Sc3Al (space group Pm-3m) by ML-r²SCAN -> interband ε2 (0.75 eV) 35.2
cubic molybdenum monosulfide (MoS) (space group I-43m) by ML-r2SCAN+rVV10 -> interband ε2 (0.75 eV) 14.6
hexagonal BaMn2Si9 (space group P6/mmm) by ML-r²SCAN -> interband ε2 (0.75 eV) 18.8
cubic YPoAg2 (space group P2_13) by ML-r²SCAN -> interband ε2 (0.75 eV) 17.5
Pt4MgCo (space group Pnma) by ML-r²SCAN -> interband ε2 (0.75 eV) 70
W3Ni12Sn (space group P4/mmm) by ML-r²SCAN -> interband ε2 (0.75 eV) 50.2
orthorhombic La3Ga2Si3As (space group Cmcm) by ML-r²SCAN -> interband ε2 (0.75 eV) 39.3
monoclinic CrAuBa3 (space group P2_1/m) by ML-r2SCAN+rVV10 -> interband ε2 (0.75 eV) 31.1
tetragonal Y5Mg7Al22Ru14 (space group P4/mmm) by ML-r²SCAN -> interband ε2 (0.75 eV) 28.0
tetragonal ZrPt4As2 (space group P4_2/mnm) by ML-r²SCAN -> interband ε2 (0.75 eV) 43.5
orthorhombic Hf4AgN2 (space group Cmcm) by ML-r²SCAN -> interband ε2 (0.75 eV) 33.6
tetragonal MgNb4AlRu18 (space group I4/mmm) by ML-r²SCAN -> interband ε2 (0.75 eV) 91
tetragonal La2Pd4CuGa3 (space group P-4m2) by ML-r²SCAN -> interband ε2 (0.75 eV) 53
Ca2Ag4Ga3Mo (space group P-4m2) by ML-r²SCAN -> interband ε2 (0.75 eV) 53
cubic Zr6Pt7In16 (space group Fm-3m) by ML-r²SCAN -> interband ε2 (0.75 eV) 34.1
monoclinic In5Ga6 (space group C2/m) by ML-r²SCAN -> interband ε2 (0.75 eV) 137
Hf2NiCu (space group P21/m) by ML-r²SCAN -> interband ε2 (0.75 eV) 55
Ga5Zn2 (space group C2/c) by ML-r²SCAN -> interband ε2 (0.75 eV) 101
Rh5Cu5B2 (space group F-43m) by ML-r²SCAN -> interband ε2 (0.75 eV) 69
BaSrGa (space group C2/m) by ML-r²SCAN -> interband ε2 (0.75 eV) 34.5
cubic MgCrRuNi (space group F-43m) by ML-r²SCAN -> interband ε2 (0.75 eV) 63
monoclinic Ni3Al2Ge4 (space group C2) by ML-r²SCAN -> interband ε2 (0.75 eV) 41.0
orthorhombic SmNiGe2 (space group Cmcm) by ML-r²SCAN -> interband ε2 (0.75 eV) 29.3
tetragonal Ba4Mn3Cr3Pd14 (space group P4/mmm) by ML-r²SCAN -> interband ε2 (0.75 eV) 26.9